These calculated values have been blurred a little, so none is exact

* HfO2, Ta interstitial, q = +5, polar orthorhombic: approximate r2SCAN kinetic barrier to long-range diffusion (along [0 0 1]) 2.19 eV
* BeO, vacancy-assisted Cu on Be sites (with V_Be) with charge -2, wurtzite, unpaired electrons: 1: approximate r2SCAN migration barrier (within the (0 0 1) plane) 2.19 eV
* Mo, vacancy-assisted Pt on Mo sites (with V_Mo), bcc: approximate r2SCAN long-range migration barrier (in all three dimensions) 0.84 eV
* ZrO2, interstitial Ge in the 0 charge state, monoclinic: approximate r2SCAN migration enthalpy (within the (1 0 0) plane) 2.76 eV
* SnO, 0 state of mobile interstitial Ar, tetragonal: approximate r2SCAN (remark: The lowest form's or the saddle's largest moves, in the smaller cell and then in HSE06, add up to over 0.8 Å, so HSE06's value is less sure) migration barrier (within the (0 0 1) plane) 0.36 eV
* orthorhombic YF3, interstitially diffusing Sn in charge state +4: approximate r2SCAN rate-limiting migration barrier (along [0 1 0]) 1.23 eV
* zinc-blende ZnTe, In atom at an interstitial site [+3]: approximate r2SCAN (remark: In r2SCAN a form with the displaced host atom further from the guest, or the host further rearranged, lies up to 0.9 eV below the lowest compact form) migration barrier (in all three dimensions) 0.4 eV
* Ge (space group Fd-3m), Sn migration by the vacancy mechanism, diamond-cubic, on Ge's site, paired with a vacancy of Ge, charge -1, unpaired electrons: 1: approximate r2SCAN (remark: At the lowest form or the saddle a carrier is only weakly bound, and spreads over much of the supercell; The program warned of excitonic_instability at the lowest form or on the highest hop, so an electronic state may not be the lowest) energy barrier for diffusion (excluding formation) (in all three dimensions) 0.48 eV
* Y3Al5O12 (space group Ia-3d), interstitial Au, q = +1, garnet: approximate r2SCAN rate-limiting migration barrier (in all three dimensions) 0.83 eV
* MgO, Sc_Mg–V_Mg complex carrying total charge -1, rock-salt: approximate r2SCAN long-range migration barrier (in all three dimensions) 2.86 eV
* C (space group Fd-3m), vacancy-assisted Sb on C sites (with V_C), q = -1, diamond-cubic: approximate r2SCAN (remark: r2SCAN's barrier changed by -0.91 eV from the smaller supercell to the larger, so it may not be converged in the cell's size) kinetic barrier to long-range diffusion (in all three dimensions) 9.96 eV
* LaAlO3 (space group R-3c), Cl migration by the interstitial mechanism, rhombohedral, charge -1: approximate HSE06 (remark: The lowest form's or the saddle's largest moves, in the smaller cell and then in HSE06, add up to over 0.8 Å, so HSE06's value is less sure) hopping barrier for long-range diffusion (in all three dimensions) 1.25 eV
* TiSi2 (space group Fddd), N migration by the interstitial mechanism, C54: approximate r2SCAN migration barrier (along [0 1 1]) 0.46 eV
* α-quartz silicon(IV) oxide, interstitial vanadium diffusion, q=+2, unpaired electrons: 3: approximate r2SCAN migration barrier (along [0 0 1]) 0.32 eV
* BN, +1 state of Cu_int, hexagonal: approximate r2SCAN (remark: The lowest form's or the saddle's largest moves, in the smaller cell and then in HSE06, add up to over 0.8 Å, so HSE06's value is less sure) migration barrier (within the (0 0 1) plane) 0.22 eV
* GaP (space group F-43m), +3 state of interstitially diffusing Al, zinc-blende: approximate r2SCAN migration barrier (in all three dimensions) 1.22 eV
* In2O3 (space group Ia-3), W migration by the interstitial mechanism, bixbyite, charge +4: approximate r2SCAN (remark: In r2SCAN a form with the displaced host atom further from the guest, or the host further rearranged, lies up to 1.2 eV below the lowest compact form; If the spin changes on the way, to 2 unpaired electrons, the barrier in r2SCAN could be as low as 1.58 eV; If the spin changes on the way, to 2 unpaired electrons, the barrier in HSE06 could be as low as 1.50 eV) hopping barrier for long-range diffusion (in all three dimensions) 1.48 eV
* Si2N2O (space group Cmc21), Ag interstitial, q = +1, orthorhombic: approximate r2SCAN long-range migration barrier (along [0 0 1]) 0.5 eV
* Si (space group Fd-3m), mobile interstitial H in charge state +1, diamond-cubic: approximate HSE06 migration barrier (in all three dimensions) 0.32 eV
* anatase TiO2, W interstitial carrying total charge +6: approximate HSE06 (remark: In r2SCAN a form with the displaced host atom further from the guest, or the host further rearranged, lies up to 0.5 eV below the lowest compact form) migration energy (in all three dimensions) 2.94 eV
* Ga2O3 (space group C2/m), Ca hopping via vacancies, β-phase, on Ga's site, paired with a vacancy of Ga, charge -4: approximate HSE06 (remark: The guest and the vacancy have formal charges of one sign, so they may repel, and be kept together only by the definition; In r2SCAN a form with the empty site further from the guest, or the host further rearranged, lies up to 0.5 eV below the lowest compact form; The r2SCAN search in 90 sites also met a path whose top is at only about 1.8 eV) migration energy (along [0 1 0]) 1.95 eV
* zinc-blende AlAs, F_i in the -1 charge state: approximate r2SCAN migration enthalpy (in all three dimensions) 1.55 eV
* zircon, ZrSiO4, Ti_i in the +2 charge state, unpaired electrons: 2: approximate r2SCAN kinetic barrier to long-range diffusion (along [0 0 1]) 0.33 eV
* Al2O3 (space group R-3c), H_i in charge state +1, corundum: approximate r2SCAN migration barrier (in all three dimensions) 0.24 eV
* Sc2O3 (space group Ia-3), Zr on Sc moving with a neighbouring V_Sc with charge -2, bixbyite: approximate r2SCAN hopping barrier for long-range diffusion (in all three dimensions) 3.3 eV
* rock-salt TiN, Zr substituting Ti and migrating via a Ti vacancy: approximate r2SCAN diffusion barrier (in all three dimensions) 4.57 eV
* InP, Ti in interstitial configuration, q = +4, zinc-blende: approximate r2SCAN migration barrier (in all three dimensions) 2.3 eV
* La2O3 (space group P-3m1), O-site N with an adjacent O vacancy in charge state +1, hexagonal: approximate r2SCAN migration enthalpy (within the (0 0 1) plane) 1 eV
* bulk 2H-WSe2, -1 state of interstitial B atoms: approximate r2SCAN kinetic barrier to long-range diffusion (within the (0 0 1) plane) 1.28 eV